orthorhombic W3MoCu4Pd4 in Pmmm; ML-DFT (r2SCAN); cohesive energy 5.15 eV per atom